Surrogate-model predictions (not first-principles results)

We ran ML-r²SCAN+U on the (10-13) surface of RbVMo2O8 (P-3m1) (from the bulk band edges) and found that its ionization potential (IP) is 6.06 eV. When the (10-14) surface of CaHg2O2 (R-3m) (from the bulk band edges) is calculated with ML-DFT-HSE06, the ionization potential (IP) is 5.49 eV. We ran ML-r²SCAN+U on orthorhombic holmium ferrite(010) surface (from the bulk band edges) (remark: 4f levels left out) and found that its ionization potential (IP) is 6.02 eV. We ran ML-DFT-r2SCAN on the (010) surface of SrCa2La9Al6Cr3O30 (Pc) (from the bulk band edges) and found that its ionization potential (IP) is 5.14 eV. We ran ML-DFT-HSE06 on GaB3O6(100) surface (C2/c, #15) (from the bulk band edges) and found that its ionization potential (IP) is 8.93 eV. We ran ML-DFT-HSE06 on BiSr4AsO(102) surface (I4mm, #107) (from the bulk band edges) and found that its ionization potential (IP) is 2.82 eV. We ran ML-DFT-HSE06 on silver iron oxide(0001) surface (R3c, #161) (from the bulk band edges) and found that its ionization potential (IP) is 5.26 eV. We ran ML-DFT-r2SCAN on the (20-1) surface of C15H14INO (P21) (from the bulk band edges) and found that its ionization potential (IP) is 5.48 eV. We ran ML-DFT-HSE06 on U3F12·H2O(10-1) surface (Cm, #8) (from the bulk band edges) and found that its ionization potential (IP) is 7.54 eV. When Bi2HgSr3RbAs(001) surface (P1, #1) (from the bulk band edges) is calculated with ML-DFT-HSE06, the ionization potential (IP) is 2.69 eV. When AlMoO4H2(101) surface (P2_1, #4) (from the bulk band edges) is calculated with ML-DFT-HSE06, the ionization potential (IP) is 5.64 eV. We ran ML-DFT-HSE06 on ordered GaSe0.5S0.5(0001) surface (P-3m1, #164) (from the bulk band edges) and found that its ionization potential (IP) is 5.86 eV. We ran ML-DFT-r2SCAN on Al9Y2LaC9(10-10) surface (P6_3, #173) (from the bulk band edges) and found that its ionization potential (IP) is 3.75 eV. We ran ML-DFT-HSE06 on magnesium metagermanate(0001) surface (R-3, #148) (from the bulk band edges) and found that its ionization potential (IP) is 6.60 eV. When calcium magnesium silicide(001) surface (Pnma, #62) (from the bulk band edges) is calculated with ML-DFT-r2SCAN, the ionization potential (IP) is 2.40 eV. When strontium monotelluride(210) surface (Fm-3m, #225) (from the bulk band edges) is calculated with ML-r²SCAN+rVV10, the ionization potential (IP) is 4.72 eV. When the (100) surface of Sb6O7(SeO4)2 (Ccc2) (from the bulk band edges) is calculated with ML-DFT-r2SCAN, the ionization potential (IP) is 6.57 eV. When double perovskite MoMgBa2O6(100) surface (from the bulk band edges) is calculated with ML-DFT-HSE06, the ionization potential (IP) is 4.95 eV. When the (100) surface of Li3(HSeO4)(SeO4) (P21/m) (from the bulk band edges) is calculated with ML-DFT-HSE06, the ionization potential (IP) is 8.65 eV. We ran ML-DFT-HSE06 on VAgCs2Te4(011) surface (Fddd, #70) (from the bulk band edges) and found that its ionization potential (IP) is 4.21 eV. We ran ML-DFT-HSE06 on Nb2HgBaO7(010) surface (P-1, #2) (from the bulk band edges) and found that its ionization potential (IP) is 6.94 eV. We ran ML-r²SCAN+rVV10 on lanthanum trichloride(10-10) surface (P6_3/m, #176) (from the bulk band edges) and found that its ionization potential (IP) is 8.19 eV. We ran ML-DFT-HSE06 on Cu3In3Mg8Te2Se12(010) surface (Pc, #7) (from the bulk band edges) and found that its ionization potential (IP) is 5.78 eV. We ran ML-DFT-r2SCAN on the (010) surface of La(NH2)I2 (Cmcm) (from the bulk band edges) and found that its ionization potential (IP) is 6.45 eV.